Rough figures, taken from calculations and perturbed at random.

Result for migration of the titanium interstitial in calcium fluoride (No. 225, fluorite-type, q=+2, unpaired electrons: 2), approximate DFT (r2SCAN) level, migration barrier for 3D diffusion: about 3.8 eV.
The short answer is that the approximate hybrid DFT (HSE06) migration barrier for 3D diffusion for vacancy-mediated beryllium diffusion on the boron sublattice in boron nitride (No. 216, zinc-blende, q=-4) (remark: The guest and the vacancy have formal charges of one sign, so they may repel, and be kept together only by the definition) is about 4.28 eV.
The approximate DFT (r2SCAN) prediction for the 2D migration barrier in the (0 0 1) plane of migration of the indium interstitial in tin monoxide (No. 129, tetragonal, q=+1) is 1.0 eV.
The migration energy along [0 0 1] obtained with approximate DFT (r2SCAN) for migration of the antimony interstitial in germanium dioxide (No. 152, α-quartz, q=+3) is 1.09 eV.
In the case of migration of the vanadium interstitial in gallium arsenide (q=+2, unpaired electrons: 3), the migration barrier for 3D diffusion from approximate DFT (r2SCAN) is 1.57 eV.
Result for vacancy-mediated rhenium diffusion on the titanium sublattice in titanium disilicide (No. 70, C54) (remark: In r2SCAN the search met a form with two or more host atoms on other elements' sites, 1.6 eV under the path's top), approximate DFT (r2SCAN) level, migration barrier for 3D diffusion: 5.11 eV.
For reference, the approximate hybrid DFT (HSE06) migration barrier for 3D diffusion for migration of the germanium interstitial in aluminum arsenide (q=+2) is 1.73 eV.
When N migration by the interstitial mechanism in BAs (F-43m, zinc-blende, charge +1) is treated with approximate hybrid DFT (HSE06), the migration barrier for 3D diffusion is about 1.5 eV.
In the case of As migration by the interstitial mechanism in Si2N2O (Cmc21, orthorhombic, charge -1), the migration energy along [0 0 1] from approximate hybrid DFT (HSE06) is 0.70 eV.
